* trigonal BeHfO12Si3Zn3 in P3_221: ML-HSE electronic dielectric constant 3.01
* triclinic Bi3Ga7S4SnTe2 in P1: ML-r2SCAN+rVV10 estimated E_g 0.71 eV
* cubic AsFeSn in P2_13: ML-r2SCAN+rVV10 formation energy 0.08 eV/atom
* monoclinic CoIr in Cm: ML-r²SCAN estimated E_g 0.00 eV